{"compound": "MnAl₂TeSe₃", "space_group": "P1", "method": "ML-r2SCAN+rVV10 and PBEsol+U", "birefringence": 0.040}
{"compound": "ZnCuC", "space_group": "Ibam", "method": "ML-r²SCAN", "spin polarisation at Fermi level [%]": -2}
{"compound": "AgHg₂InS₄", "space_group": "Pmn2₁", "system": "T/K = 300", "method": "ML-r²SCAN", "isochoric heat capacity [MJ/(m³ K)]": 1.52}
{"compound": "Cs₅Ba₅In₂S₄", "space_group": "P2/m", "method": "ML-r2SCAN+rVV10", "reflectance (650 nm) [%]": 21.3}
{"compound": "CoMoBi2", "space_group": "P63/mmc", "method": "ML-r²SCAN", "density [g/cm³]": 10.9}
{"compound": "Mg24Zn7MnO32", "space_group": "Cm", "method": "ML-r²SCAN", "volume [Å³ per atom]": 9.66}
{"compound": "CaFe₂SiGe", "space_group": "I4mm", "method": "ML-r²SCAN", "elastic constant (C66) [GPa]": 62.2}
{"compound": "Sc₅Fe₂Pd₃Au₂₂", "space_group": "P4₂nm", "method": "ML-r²SCAN", "permittivity at 633 nm (ε2)": 16.7}
{"compound": "Ce(001) on PtSi(111) (MnP structure)", "method": "ML-r2SCAN+rVV10", "remark": "this method failed a lab check", "work of adhesion (at most twice the metal's surface energy) [J/m²]": 2.95}
{"compound": "molybdenum iron boride", "space_group": "P4/mbm", "system": "neutral V_Fe defect, Fe-rich conditions", "method": "ML-r²SCAN", "unrelaxed formation energy [eV]": 1.98}
{"compound": "rubidium hexafluoroscandate", "space_group": "P2₁/c", "method": "ML-r²SCAN", "hole density of states mass [m_e]": 29.8}
{"compound": "K₅Na₅La₂Mo₈O₃₂", "space_group": "I4₁/a", "method": "ML-r²SCAN", "distance to the next conduction band [eV]": 0.00}
{"compound": "Sr₁₇FeSn₂N₁₅", "space_group": "C2/c", "system": "neutral V_Sr defect, Sr-rich conditions", "method": "ML-r²SCAN", "change of net moment [μB]": 0.68}
{"compound": "TaRh₃ on top of InAlAs₂(001)", "method": "ML-r2SCAN with HSE06 band edges", "remark": "this method failed a lab check", "hole barrier [eV]": 0.71}
{"compound": "C6H16Ga6NiSe2", "space_group": "P-1", "method": "ML-r2SCAN+rVV10", "electron density of states mass [m_e]": 3.3}
{"compound": "Li₃Y₄CuPd₃Rh", "space_group": "P-6m2", "method": "ML-r²SCAN", "elastic constant (C33) [GPa]": 99}
{"compound": "NaCe(CO3)2", "space_group": "C2/c", "method": "ML-r2SCAN+U", "distance to the next conduction band of its spin [eV]": 0.00}
{"compound": "Na₃Sc₃VO₈", "space_group": "R-3m", "system": "T/K = 300", "method": "ML-r2SCAN+U", "frequency below which heat is carried (90%) [cm-1]": 282}
{"compound": "Hf₄Mn₆ZnO₁₆", "space_group": "P4/mmm", "method": "ML-r2SCAN+U", "magnetic moment [μB per atom]": 0.005}
{"compound": "Ca4RhIn3", "space_group": "P4/mmm", "method": "ML-r²SCAN", "elastic constant (C66) [GPa]": 32.6}
{"compound": "CsTlTiO3", "space_group": "Cmcm", "method": "ML-r²SCAN", "distance to the next conduction band [eV]": 0.33}
{"compound": "La₆Bi₃PSe₂", "space_group": "C2/m", "method": "ML-r2SCAN+rVV10", "cohesive energy with spin-orbit coupling [eV/atom]": 5.05}
{"compound": "C₉H₁₆ClNO₅", "space_group": "P-1", "method": "ML-r2SCAN+rVV10 shifted to the HSE06 gap", "Abbe number": 32.5}
{"compound": "MnBiSe₂I", "space_group": "C2/m", "method": "ML-r2SCAN+rVV10 shifted to the HSE06 gap", "onset of direct absorption at 1 per μm [eV]": 2.31}